To the reader: each result here is what a machine-learned model estimates the named functional would give, not a calculation or measurement. Some random noise has been added.

Method: ML-HSE06; property: neutral-state binding energy; structure: substitutional Pd on the W site and C on the W sublattice in adjacent positions in the WS2 (P63/mmc) lattice; value: 1.2 eV.
In this work, the segregation energy (final minus initial energy as the dopant leaves the semiconductor interior for the best interface site) for substitutional C at an interface site in the V3Si/SiGe(110) stack (remark: an idealized interface) at the ML-r2SCAN level is about -1.0 eV.
For the relaxed separation work (lower of the values for leaving the impurity on the film or on the substrate) of a film of Cu(001) on α-cristobalite-type SiO2(101) with H at 0.38 monolayer coverage at the interface (remark: not checked against measurements), ML-r2SCAN yields about 0.23 J/m².
The ML-r2SCAN value of the segregation energy (energy change on moving the dopant from inside the semiconductor to its most stable interface site) for Mg on the Si sublattice at the interface of Si(111) with an overlayer of Re (hcp) (remark: an idealized interface) is -3.4 eV.
Q: What is the ML-r2SCAN interfacial work of separation for TiN(001) deposited over an amount of Al equivalent to 0.50 ML on SiC(110) (zinc blende structure) (remark: not checked against measurements)? A: 1.2 J/m².
For the relaxed work of adhesion of Rh(111) in contact with MgF2(101) (rutile structure) across an interface containing 1.2e15 atoms/cm² of B (remark: not checked against measurements), ML-r2SCAN yields about 0.1 J/m2.
The value we adopt for the ML-r2SCAN film-substrate work of separation (including relaxation, with the impurity remaining on the surface where it is more stable) of the Mo(110)/Ru-ended caesium chloride-type RuSi(111) interface with O at 0.50 monolayer coverage (remark: not checked against measurements) is 1.7 J/m2.
Next is interstitial Au paired with substitutional As on the O site at nearest-neighbour distance in polar orthorhombic HfO2, where ML-HSE06 puts the binding energy (separated minus paired, all defects neutral) at 1.1 eV.
In ML-r2SCAN, the work of adhesion (energy per area to part the interface into relaxed surfaces, leaving the impurity where the energy is lower) associated with the Pt(111)/fluorite-type CaF2(111) interface with an amount of H equivalent to 0.69 ML (remark: not checked against measurements) is 0.2 J/m².
ML-r2SCAN predicts the work of separation after relaxation for Cu(111)/MoB2(10-14) (rhombohedral MoB2 structure) with 0.17 ML of C between film and substrate (remark: not checked against measurements) to be 2.2 J/m².
The ML-r2SCAN data give the film-substrate work of separation (including relaxation, with the impurity remaining on the surface where it is more stable) for the Cu(111)/Ta3N5(011) (pseudobrookite structure) boundary decorated with 0.56 ML of Cl (remark: not checked against measurements) as 0.19 J/m².
For interstitial F at the buried interface of amorphous In0.8Nb0.2O1.7-covered Si(001) (remark: an idealized interface; a learned potential made the glass), the interface segregation energy (referenced to the dopant inside the semiconductor, negative if the best interface site attracts it) expected from ML-r2SCAN is -2.46 eV.
The ML-HSE06 complex binding energy (sum of the two neutral formation energies minus that of the neutral pair) for a single Nb interstitial in the first coordination shell of Li occupying one Si site in SiGe is 2.3 eV.
For Sn(100) in contact with V-ended 211 MAX-type V2AlC(0001) across an interface containing S at 1.08 monolayer coverage (remark: not checked against measurements), ML-r2SCAN gives the work of adhesion (energy per area to part the interface into relaxed surfaces, leaving the impurity where the energy is lower) as 0.03 J/m2.
With the ML-r2SCAN+rVV10 functional, the work of separation (relaxed, with the impurity staying on whichever surface gives the lower energy) for an interface holding 10.2 atoms of B per square nanometre between TiN(001) and TiB(210) (FeB structure) (remark: this method has passed no lab check, and failed one on pairs that react) works out to 1.73 J/m².
